Estimates, from a fitted model

Each compound, then its ML-estimated resistivity ρ [μΩ cm]
CCu3 | 26.1
YbIn3Ni | 32.0
CeCo3Ag | 86
AgS4V2 | 618
Ga7Pt8Sr4 | 28.2
PrAl0.17Si1.83 | 70
La0.2Ce0.8Nd | 99
SmOs4As12 | 452
Zr4Pd1.99Mn0.01O | 346
DyCu2W2N | 56
Pt1.95Ni0.05Si (#139) | 10.8
Mn0.92Dy0.08 | 122